| compound | method | remark | Vt shift [V] |
|---|---|---|---|
| a-SiO2/a-HfO2 (oxide layer: 75% Al + 25% Tc) | ML-r2SCAN | a learned potential made the glass; this method failed a lab check; the HfO2 is largely crystalline | 0.041 |
| a-SiO2/a-HfO2 (oxide layer: 50% Nb + 50% P) | ML-r2SCAN | a learned potential made the glass; this method failed a lab check; the HfO2 is largely crystalline | -0.383 |
| a-SiO2/a-HfO2 (oxide layer: 75% Ga + 25% U) | ML-r2SCAN | a learned potential made the glass; this method failed a lab check; the HfO2 is largely crystalline | 0.070 |
| amorphous SiO2/HfO2 with an oxide layer of 50% Ac and 50% Sm | ML-r2SCAN | a learned potential made the glass; this method failed a lab check; the HfO2 is largely crystalline | -0.558 |